## Na₂ZnF₄ [I4/mmm, No. 139]
ML-DFT-HSE06 results
high-frequency relative permittivity: 2.0

## ScB2 on CdZnTe2(110)
ML-r2SCAN with HSE06 band edges results
remark: this method failed a lab check
n-SBH: 0.5 eV

## C₁₈H₃₀O₂ [P1̄, No. 2]
ML-r2SCAN+rVV10 results
predicted band gap: 3.9 eV

## KHf₂N₃ [P3̄m1, No. 164], manganese dopant on a hafnium site
an ML model of the study of a defect (r2SCAN, against HSE06's band edges) results
remark: further charges may be stable
ΔHf of the defect at EF = E_VBM + Eg/2 in its most favorable growth limit: 1.6 eV

## Al₂GeS [I4̄2d, No. 122]
ML-r2SCANh results
high-frequency relative permittivity: 8

## Ca₄PuN₄ [P1̄, No. 2]
ML-DFT-r2SCAN results
high-frequency relative permittivity: 7.1

## La₃Ga₂CrO₉ [C2, No. 5], chromium self-interstitial, under the most favorable growth conditions for the defect
ML-r2SCAN with HSE06 band edges results
remark: further charges may be stable
defect formation energy E^f for a mid-gap Fermi level: 3.8 eV

## ZrIr2 on CdTe(110)
ML-r2SCAN with HSE06 band edges results
remark: this method failed a lab check
n-SBH: 0.0 eV

## AgAuAsGaTe3Se [P1], (01-1) surface
ML-DFT-r2SCAN results
surface energy per unit area: 0.2 J m⁻²

## HgNbF₆ [C2/m, No. 12]
ML-DFT-r2SCAN results
CBM effective mass: 5 m_e

## GaN covered by a-Ga₀.₆Sn₀.₄O₁.₂₄N₀.₃₁
ML-r2SCAN with hybrid band edges results
remark: a learned potential made the glass; this method failed a lab check
conduction-band offset ΔEc (Ga₀.₆Sn₀.₄O₁.₂₄N₀.₃₁ relative to GaN): -0.6 eV

## amorphous silicon-tellurium-selenium-sulfur (10 at.% Si, 10 at.% Te, 13 at.% Se and 67 at.% S)
an ML model of a learned potential results
mass density ρm: 2.6 g/cc

## SbAsOSeS [P2₁/c, No. 14]
ML-DFT-r2SCAN results
static εr: 18

## a-Mg₃₇.₅Si₈.₈O₅₁N₂.₇
ML-DFT-r2SCAN results
remark: a learned potential made the glass
static relative permittivity: 9

## ZrPd₁₄Au [P4/mmm, No. 123]
ML-DFT-r2SCAN results
B0: 181 GPa

## Dy2AlS [Cmcm]
ML-DFT-r2SCAN results
remark: 4f levels left out
predicted band gap: 0.0 eV

## O₇TaN₈(311) surface [Fm3̄m, No. 225]
ML-DFT-r2SCAN results
DFT-r2SCAN CO adsorption energy: -0.8 eV

## Mg (0001) on a Pb-terminated PbTiO₃ (100) substrate
ML-r2SCAN+rVV10 results
remark: this method failed a lab check
W_sep: 0.6 J m⁻²

## Fm-3m CaSe(100) on Fm-3m SrSe(100)
ML-r2SCAN+rVV10 with HSE06 band edges results
valence-band edge of CaSe above that of SrSe: 0.1 eV

## Ag₂GeSeS₂ [Cmc2₁, No. 36]
ML-r2SCAN, without spin-orbit coupling, averaged at 300 K, over all directions results
average hole effective mass: 1.3 m_e

## a-Si₂₀.₅P₁₁.₅O₆₄.₆N₃.₄
ML-DFT-r2SCAN results
remark: a learned potential made the glass
static relative permittivity: 4.3

## LaY₂Te₃ [P3̄m1, No. 164]
ML-r2SCAN+rVV10 results
E_form: -1.6 eV per atom

## Al₂CoTiO₆ [P2₁/c, No. 14]
ML-r2SCAN+U and HSE06 results
high-frequency relative permittivity: 4.1

## CuAu (101) on a LaScO₃ (100) substrate
ML-r2SCAN+rVV10 with HSE06 band edges results
n-SBH: 2.8 eV

## layered perovskite LiLaTiO₄, lithium vacancy (v_Li) diffusion, ion charge: 2, path: the easiest
ML-r2SCAN on a learned potential's paths results
E_mig: 0.9 eV

## Ti(0001) on CdF2(111) (fluorite structure)
ML-r2SCAN+rVV10 with HSE06 band edges results
n-SBH: 0.2 eV

## Sc₆CaSb₂ [P6̄2m, No. 189]
ML-DFT-r2SCAN results
predicted band gap: 0.0 eV

## CaTiO3/AgNbO3 on LaAlO3(001)
an ML model of a dielectric-dependent hybrid+SOC results
remark: this method failed a lab check
conduction-band edge of AgNbO₃ above that of CaTiO₃: -0.9 eV

## Mg₅Au₄In(103) surface [P4/mmm, No. 123]
ML-DFT-r2SCAN results
DFT-r2SCAN OOH adsorption energy: 2.3 eV

## AgBiSiSe4 [I-4]
ML-DFT-HSE06 results
high-frequency relative permittivity: 8

## Li₉Ga₂Te [P4/mmm, No. 123]
ML-DFT-r2SCAN results
B0: 27 GPa

## Re₂P/ZnSe (001) interface
ML-DFT-r2SCAN results
interface energy: 1.6 J m⁻²